Estimated by a model fitted to DFT

Task: estimate the ML-predicted r²SCAN+rVV10 result for ZrNi<sub>3</sub>(0001) deposited on ScSe(100).
Answer: work of separation 1.98 J/m²

Q: What does ML-predicted r²SCAN+rVV10 give for K<sub>2</sub>Se<sub>3</sub>(010) deposited on Ba<sub>3</sub>GeO(010)?
A: The work of separation is 1.26 J/m².

Task: estimate the ML-predicted r²SCAN+rVV10 result for TiSi<sub>2</sub>(021) [Cmcm] deposited on Ir(111).
Answer: work of separation 4.63 J/m²

Task: estimate the ML-predicted r²SCAN+rVV10 result for Fm-3m Th(100) on I4/mcm W2B(001).
Answer: work of separation 3.6 J/m²

Task: estimate the ML-predicted r²SCAN+rVV10 result for HfW<sub>2</sub>(100) deposited on PdCu<sub>3</sub>(110).
Answer: work of separation 4.45 J/m²

Task: estimate the ML-predicted r²SCAN+rVV10 result for LaZn<sub>5</sub>(0001) deposited on SiC<sub>2</sub>N<sub>4</sub>(111) (remark: this method failed a lab check: work of separation).
Answer: work of separation 1.34 J/m²

Q: What does ML-predicted r²SCAN+rVV10 give for Al3Sc(111) on SrSnO3(001) (orthorhombic perovskite structure) (remark: this method failed a lab check: a work of adhesion's change between two substrates)?
A: The work of separation is 3.09 J/m².

Task: estimate the ML-predicted r²SCAN+rVV10 result for Fm-3m Th(110) on P63/mmc Co(10-10).
Answer: work of separation 3.83 J/m²

Q: What does ML-predicted r²SCAN+rVV10 give for Pnma K2SO4(100) on Pna21 ZnGeN2(010)?
A: The work of separation is 0.56 J/m².

Task: estimate the ML-predicted r²SCAN+rVV10 result for Nb<sub>3</sub>Sn(110) deposited on PbSe(110) (remark: this method failed a lab check: work of separation).
Answer: work of separation 2.52 J/m²

Q: What does ML-predicted r²SCAN+rVV10 give for Ti<sub>3</sub>Ge(110) deposited on hexagonal La(0001)?
A: The work of separation is 2.47 J/m².

Q: What does ML-predicted r²SCAN+rVV10 give for Ni<sub>3</sub>S<sub>2</sub>(21-31) deposited on YRh<sub>2</sub>(111)?
A: The work of separation is 2.86 J/m².

Q: What does ML-predicted r²SCAN+rVV10 give for Na<sub>3</sub>Sb(10-10) deposited on GaP(110)?
A: The work of separation is 0.49 J/m².

Task: estimate the ML-predicted r²SCAN+rVV10 result for tetragonal MoO<sub>2</sub>(100) deposited on SnS<sub>2</sub>(0001) (remark: this method failed a lab check: work of separation).
Answer: work of separation 0.16 J/m²

Q: What does ML-predicted r²SCAN+rVV10 give for Ag<sub>5</sub>SbS<sub>4</sub>(010) deposited on Sr<sub>2</sub>NBr(10-14)?
A: The work of separation is 0.53 J/m².

Task: estimate the ML-predicted r²SCAN+rVV10 result for ScPt(111) deposited on Pt<sub>2</sub>Si(101).
Answer: work of separation 2.92 J/m²